Properties predicted by machine learning:

compound	symmetry	system	functional	remark	(0/-) charge transition level above the VBM [eV]
tilasite (CaMg(AsO$_4$)F)	-	$\mathrm{Se_{F}}$ center	ML-r2SCAN with HSE06 band edges	further charges may be stable	3.7
Hg$_2$InNbO$_6$	No. 14	$\mathrm{V_{O}}$ center	ML-DD-RSH-CAM	further charges may be stable	3.2